Estimated by a model fitted to DFT

| crystal | functional | remark | work of separation [J/m²] |
|---|---|---|---|
| Cc Ga2Se3(010) on a Fm-3m CaF2(110) substrate | ML-estimated r2SCAN+rVV10 | - | 0.8 |
| Pnma Ni2Si(001) on a P4/mbm Hf3Ge2(110) substrate | ML-estimated r2SCAN+rVV10 | - | 4.7 |
| Fm-3m Al(111) on P-3m1 NiTe2(0001) | ML-estimated r2SCAN+rVV10 | - | 0.9 |
| F-43m ZnTe(110) on a Pm-3m Na3OCl(110) substrate | ML-estimated r2SCAN+rVV10 | - | 1 |
| Fd-3m MgSc2S4(100) on Fm-3m KF(100) | ML-estimated r2SCAN+rVV10 | - | 0.4 |
| P42/nmc Nb4O5(100) on P3221 SiO2(10-11) | ML-estimated r2SCAN+rVV10 | this method failed a lab check: work of separation | 2.8 |
| Pm-3m ScPt3(100) on a P63/mmc Zr(10-11) substrate | ML-estimated r2SCAN+rVV10 | - | 5.4 |
| Pnnm CaBr2(100) on a P2/c YTaO4(11-1) substrate | ML-estimated r2SCAN+rVV10 | - | 0.5 |
| R-3m PtCoO2(0001) on an Im-3m Ta(100) substrate | ML-estimated r2SCAN+rVV10 | - | 6.7 |
| Pm-3m NbIr3(100) on P4/nmm NdOCl(001) | ML-estimated r2SCAN+rVV10 | this method failed a lab check: work of separation | 1.2 |
| Pbcm PbO(100) on an Ima2 Ca2Ga2O5(010) substrate | ML-estimated r2SCAN+rVV10 | - | 0.5 |
| Pm-3m HoMg(100) on a P4/nmm WO3(001) substrate | ML-estimated r2SCAN+rVV10 | this method failed a lab check: work of separation | 4.5 |
| Fm-3m VN(100) on a C2/m Sr2Ru3O10(10-1) substrate | ML-estimated r2SCAN+rVV10 | - | 3.2 |
| R-3m PdCoO2(01-15) on a P63/mmc Pm(0001) substrate | ML-estimated r2SCAN+rVV10 | - | 4.1 |
| F-43m InP(110) on an I4/mmm Nd2O2Te(103) substrate | ML-estimated r2SCAN+rVV10 | - | 0.7 |
| I4/mmm SnF4(001) on a F-43m VFeSb(100) substrate | ML-estimated r2SCAN+rVV10 | - | 1.9 |
| I-42m V3S(100) on a P21/m TiS3(10-1) substrate | ML-estimated r2SCAN+rVV10 | this method failed a lab check: work of separation | 2.8 |
| P6/mmm AlB2(0001) on a P63/mmc Tl(0001) substrate | ML-estimated r2SCAN+rVV10 | - | 1.1 |
| Amm2 KNbO3(100) on a Pnma SrHfO3(101) substrate | ML-estimated r2SCAN+rVV10 | - | 1.1 |
| P63/mcm Sc5Ge3(0001) on a Fm-3m Rb2O(111) substrate | ML-estimated r2SCAN+rVV10 | this method failed a lab check: work of separation | 1.7 |
| P6/mmm LaZn5(0001) on a Pm-3m ZrRu(111) substrate | ML-estimated r2SCAN+rVV10 | - | 3.7 |
| Pnma ZrPtGe(101) on a Pm-3m ZrIr3(100) substrate | ML-estimated r2SCAN+rVV10 | - | 4.9 |
| I4/mmm VNi3(001) on an Im-3m Cs(110) substrate | ML-estimated r2SCAN+rVV10 | - | 1.1 |
| R-3m RbErS2(10-11) on a P42/mnm ZnF2(100) substrate | ML-estimated r2SCAN+rVV10 | - | 0.8 |